crystal, symmetry, functional, result
CoAl2Sn, Cmcm, ML-r²SCAN, product of resistivity and electron mean free path along the most favourable axis 15 ×10⁻¹⁶ Ω m²
Ba2Ru2Zn, C2/c, ML-r²SCAN, electronic density of states at the Fermi level N(E_F) 0.49 per eV per atom